According to ML-r²SCAN+rVV10, 2L-CaPTe$_3$ (remark: this method failed a lab check) has a separation energy per unit area of 0.250 J m⁻².